Surrogate-model predictions

Crystal, Method, Remark, Work of separation [J m-2]
TaSi2(0001)/ZrIr3(111) interface, ML-estimated r²SCAN+rVV10, -, 5.3
Ti3InN(100)/Sr2In2O5(100) interface, ML-estimated r²SCAN+rVV10, this method failed a lab check: work of separation, 4.9
ThN(110)/rhombohedral GeTe(11-20) interface, ML-estimated r²SCAN+rVV10, this method failed a lab check: work of separation, 1.5
MgO(100)/LaLuO3(100) interface, ML-estimated r²SCAN+rVV10, -, 0.9
Pr(0001)/MoC(11-20) interface, ML-estimated r²SCAN+rVV10, -, 3.3
LaLuO3(001)/Pb2OClF(010) interface, ML-estimated r²SCAN+rVV10, -, 0.7
ZrB12(111)/Ag3Sn(100) interface, ML-estimated r²SCAN+rVV10, -, 2.1
P4/mmm BaNb7O9(001) on P42/mnm CrO2(100), ML-estimated r²SCAN+rVV10, -, 1.9
YbIn(100)/Ga2Se3(010) interface, ML-estimated r²SCAN+rVV10, this method failed a lab check: work of separation, 2.1
P-6m2 NbN(10-10) on Pnma Nb2C(201), ML-estimated r²SCAN+rVV10, -, 3.9
P6/mmm AlB2(10-11) on Cmcm NbB(111), ML-estimated r²SCAN+rVV10, -, 3.8
ScGe2(021)/ZrGe2(010) interface, ML-estimated r²SCAN+rVV10, -, 2.3